Surrogate-model predictions (not simulated directly).

When the AlxGa1−xSb (x = 0.125)/GaAs1−xSbx (x = 0.125) interface, coherently strained to (001)-oriented GaSb is calculated with ML-HSE06 + spin-orbit coupling, the predicted second layer's gap is 0.221 eV.
When Al0.8125Ga0.1875As/GaAs0.875P0.125 on AlAs(001) is calculated with ML-HSE06 + spin-orbit coupling, the predicted second layer's gap is 1.37 eV.
When Al0.8125Ga0.1875As/GaAs0.8125P0.1875 on GaAs(110) is calculated with ML-HSE06 + spin-orbit coupling, the predicted second layer's gap is 1.43 eV.
We ran ML-HSE06 + spin-orbit coupling on Al0.4375Ga0.5625As/In0.625Al0.1875Ga0.1875As0.5Sb0.5 on Ge(110) and found that its predicted second layer's gap is 0.429 eV.
We ran ML-HSE06 + spin-orbit coupling on the AlAs1−xSbx (x = 0.625)/GaAs interface, coherently strained to (001)-oriented InP and found that its predicted second layer's gap is 0.64 eV.
We ran ML-HSE06 + spin-orbit coupling on the InxGa1−xAs (x = 0.4375)/AlAs1−xSbx (x = 0.875) interface, coherently strained to (110)-oriented In0.625Ga0.375As0.4375P0.5625 and found that its predicted second layer's gap is 0.90 eV.
When the InxGa1−xP (x = 0.625)/GaAs interface, coherently strained to (001)-oriented AlAs0.4375P0.5625 is calculated with ML-HSE06 + spin-orbit coupling, the predicted second layer's gap is 1.40 eV.
We ran ML-HSE06 + spin-orbit coupling on In0.5625Al0.4375As/In0.8125Al0.1875As on InP(110) and found that its predicted second layer's gap is 0.77 eV.
We ran ML-HSE06 + spin-orbit coupling on the ZnxCd1−xS (x = 0.3125)/GaAs interface, coherently strained to (001)-oriented Si and found that its predicted second layer's gap is 1.18 eV.
When the InxAl1−xP (x = 0.625)/In0.9375Ga0.0625As0.125P0.875 interface, coherently strained to (110)-oriented InP is calculated with ML-HSE06 + spin-orbit coupling, the predicted second layer's gap is 1.23 eV.
We ran ML-HSE06 + spin-orbit coupling on Si/Zn0.3125Cd0.625Mg0.0625S on Ge(001) and found that its predicted second layer's gap is 2.27 eV.
We ran ML-HSE06 + spin-orbit coupling on the GaAs1−xSbx (x = 0.625)/AlAs1−xSbx (x = 0.1875) interface, coherently strained to (110)-oriented GaAs and found that its predicted second layer's gap is 1.38 eV.
When the InxAl1−xP (x = 0.625)/Ge1−xSnx (x = 0.125) interface, coherently strained to (001)-oriented GaP0.6875Sb0.3125 is calculated with ML-HSE06 + spin-orbit coupling, the predicted second layer's gap is 0.304 eV.
When the ZnTe/MgSe1−xTex (x = 0.25) interface, coherently strained to (001)-oriented ZnTe is calculated with ML-HSE06 + spin-orbit coupling, the predicted second layer's gap is 2.98 eV.
When Al0.8125Ga0.1875P/AlSb0.8125P0.1875 on In0.5Al0.5As(110) is calculated with ML-HSE06 + spin-orbit coupling, the predicted second layer's gap is 1.11 eV.
We ran ML-HSE06 + spin-orbit coupling on the Si/In0.125Al0.875As0.875P0.125 interface, coherently strained to (001)-oriented InP and found that its predicted second layer's gap is 1.63 eV.
When the Si0.53125Ge0.40625Sn0.0625/Si0.90625Ge0.0625Sn0.03125 interface, coherently strained to (001)-oriented Si0.5Ge0.5 is calculated with ML-HSE06 + spin-orbit coupling, the predicted second layer's gap is 0.85 eV.
We ran ML-HSE06 + spin-orbit coupling on the InxAl1−xAs (x = 0.75)/AlAs interface, coherently strained to (001)-oriented GaAs and found that its predicted second layer's gap is 1.97 eV.
When the In0.0625Al0.4375Ga0.5N/AlN interface, coherently strained to (0001)-oriented GaN is calculated with ML-HSE06 + spin-orbit coupling, the predicted second layer's gap is 5.06 eV.
When the Si1−xGex (x = 0.21875)/Si1−xSnx (x = 0.125) interface, coherently strained to (001)-oriented Si0.59Ge0.41 is calculated with ML-HSE06 + spin-orbit coupling, the predicted second layer's gap is 0.78 eV.
When the InxGa1−xSb (x = 0.1875)/Zn0.625Cd0.375S0.0625Se0.625Te0.3125 interface, coherently strained to (001)-oriented GaSb is calculated with ML-HSE06 + spin-orbit coupling, the predicted second layer's gap is 1.37 eV.
When the Si1−xGex (x = 0.65625)/Al0.375Ga0.625As0.75P0.25 interface, coherently strained to (001)-oriented AlAs0.9375Sb0.0625 is calculated with ML-HSE06 + spin-orbit coupling, the predicted second layer's gap is 1.74 eV.
When the GaAs1−xSbx (x = 0.3125)/In0.4375Al0.1875Ga0.375As0.375P0.625 interface, coherently strained to (001)-oriented InP is calculated with ML-HSE06 + spin-orbit coupling, the predicted second layer's gap is 1.36 eV.
When the HgxZn1−xS (x = 0.5)/MgS1−xSex (x = 0.125) interface, coherently strained to (001)-oriented GaAs is calculated with ML-HSE06 + spin-orbit coupling, the predicted second layer's gap is 4.23 eV.
We ran ML-HSE06 + spin-orbit coupling on ZnTe/In0.75Al0.25As0.6875P0.3125 on InP(001) and found that its predicted second layer's gap is 1.19 eV.
We ran ML-HSE06 + spin-orbit coupling on GaAs0.625P0.375/GaAs0.8125P0.1875 on Si0.75Ge0.25(001) and found that its predicted second layer's gap is 1.44 eV.
When the AlAs1−xSbx (x = 0.1875)/InxAl1−xAs (x = 0.375) interface, coherently strained to (001)-oriented GaAs is calculated with ML-HSE06 + spin-orbit coupling, the predicted second layer's gap is 1.71 eV.
When the AlxGa1−xAs (x = 0.75)/In0.0625Al0.9375As0.5625Sb0.4375 interface, coherently strained to (001)-oriented In0.625Ga0.375P is calculated with ML-HSE06 + spin-orbit coupling, the predicted second layer's gap is 1.30 eV.
When the In0.125Al0.8125Ga0.0625N/CdxZn1−xO (x = 0.25) interface, coherently strained to (0001)-oriented Mg0.25Zn0.75O is calculated with ML-HSE06 + spin-orbit coupling, the predicted second layer's gap is 1.88 eV.
We ran ML-HSE06 + spin-orbit coupling on the AlP/AlxGa1−xP (x = 0.5625) interface, coherently strained to (001)-oriented Ge and found that its predicted second layer's gap is 1.61 eV.
We ran ML-HSE06 + spin-orbit coupling on the InxGa1−xSb (x = 0.4375)/AlxGa1−xSb (x = 0.125) interface, coherently strained to (110)-oriented GaSb and found that its predicted second layer's gap is 0.72 eV.
When the In0.0625Al0.0625Ga0.875Sb/InAs interface, coherently strained to (001)-oriented GaSb is calculated with ML-HSE06 + spin-orbit coupling, the predicted second layer's gap is 0.253 eV.